Machine-learning estimates for real and hypothetical materials:

Formula	Symmetry	Functional	Compression modulus [GPa]
NaSrNb2O6F	I-4m2	ML-DFT (r2SCAN)	99
Ca6Cd3Pb3Se14	C2/m	ML-r²SCAN+rVV10	51
KRh4Nb16Te16	Cm	ML-r²SCAN+rVV10	39
TaRuB	Pmma	ML-DFT (r2SCAN)	310
Hg8Ir8O27	P-4m2	ML-DFT (r2SCAN)	177
ZnSi26C27	F-43m	ML-DFT (r2SCAN)	230
K2CaPbF6	P2_1/c	ML-DFT (r2SCAN)	45
NaMo3Te3	P6_3/m	ML-r²SCAN+rVV10	40